Surrogate-model predictions for known or invented materials (not simulated directly).

formula & space group & system & theory & result \\
\hline
Na$_{2}$(NH$_{3}$)$_{2}$Te & C2/m & - & ML-DFT-r2SCAN & shear modulus 7.1 GPa \\
Y2PtGe2 & P4/mbm & (001) surface & ML-RPBE & adsorption energy of CH3 by RPBE 0.40 eV \\